Estimated by a model fitted to DFT

ML-r2SCAN meta-GGA predicts that vacancy-assisted diffusion of substitutional Cr on Si sites in SiC in F-43m (3C, 1+ charge state) has a migration barrier of 5.6 eV.
surrogate HSE06 hybrid DFT predicts that vacancy-assisted diffusion of substitutional Ba on Zr sites in ZrO<sub>2</sub> in P2<sub>1</sub>/c (monoclinic, 6- charge state) has a migration barrier of 2.93 eV.
ML-HSE06 hybrid DFT gives interstitial Mn (Mn<sub>i</sub>) diffusion in Sc<sub>2</sub>O<sub>3</sub> in Ia-3 (bixbyite, 1+ charge state) a migration barrier of 1.12 eV.
ML-HSE06 hybrid DFT gives Ta migration by the vacancy mechanism in Al2O3 in R-3c (corundum, on Al's site, paired with a vacancy of Al, charge -1) a migration barrier of 2.72 eV.